Approximate values: calculated results with some random noise added.

With exchange and correlation described by approximate DFT-r2SCAN, the partition energy ΔE (in Si − in Si0.75Ge0.25) for Sn_Ge or Sn_Si at the interface between Si and the Si0.75Ge0.25(001) substrate (1.66×10¹⁴ per cm²) (remark: the alloy is an ordered stand-in) is about 0.0 eV.
Within approximate DFT-HSE06, the ΔE for solute transfer (bulk GaAs → bulk AlAs) for P_As at the AlAs/GaAs(001) interface (1.56×10¹⁴ per cm²) comes to about -0.18 eV.
Note on Cd incorporated on Al or Ga sites at the Al0.25Ga0.75N/GaN(0001) heterojunction interface (2.85×10¹⁴ per cm²): ΔE for solute transfer (bulk GaN → bulk Al0.25Ga0.75N) with approximate DFT-HSE06 is -0.04 eV.
In approximate DFT-HSE06, the ΔE for solute transfer (bulk GaN → bulk AlN) associated with Zn in place of Al or Ga at the interface of AlN on GaN(0001) (2.85×10¹⁴ per cm²) is about 0.11 eV.
For the ΔE for impurity transfer (bulk Si → bulk Si0.5Ge0.5) of interstitial Cu at the Si0.5Ge0.5/Si(111) interface (1.95×10¹⁴ per cm²) (remark: another sort of site lies lower; the alloy is an ordered stand-in), approximate DFT-r2SCAN yields 0.16 eV.
In this work, the ΔE for solute transfer (bulk GaAs → bulk Al0.25Ga0.75As) for interstitial F at the Al0.25Ga0.75As/GaAs(001) interface (1.56×10¹⁴ per cm²) at the approximate DFT-HSE06 level is about -0.70 eV.
The approximate DFT-r2SCAN result for the ΔE for solute transfer (bulk InP → bulk In0.5Ga0.5As) of Mg incorporated on Ga or In sites at the In0.5Ga0.5As/InP(001) heterojunction interface (1.43×10¹⁴ per cm²) is -0.13 eV.
The short answer is that the approximate DFT-r2SCAN ΔE for solute transfer (bulk GaN → bulk In0.25Ga0.75N) for Bi_N at the In0.25Ga0.75N/GaN(0001) interface (2.85×10¹⁴ per cm²) is -0.67 eV.
